Surrogate-model predictions

estimated r²SCAN+rVV10 run on F-43m TaRuSb(100) on Pm-3m PbTiO3(100) finished: W_sep = 1.71 J/m2
estimated r²SCAN+rVV10 run on Ce (001)–TiSi2 (111) (C54 structure) interface (remark: this method has passed no lab check, and failed one on pairs that react) finished: W_sep = 2.66 J/m2
estimated r²SCAN+rVV10 run on orthorhombic Cr3C (010) on a hexagonal PbI2 (0001) substrate (remark: this method failed a lab check: work of separation) finished: W_sep = 1.11 J/m2
estimated r²SCAN+rVV10 run on orthorhombic NiGe (101) on a cubic Li3Sb (111) substrate (remark: this method failed a lab check: work of separation) finished: W_sep = 1.54 J/m2